Estimates from a network trained on simulations for known or invented materials:

Compound  Symmetry  Theory  Young's modulus [GPa]
Sn8ZnAg2  C2/m  ML-DFT-r2SCAN  38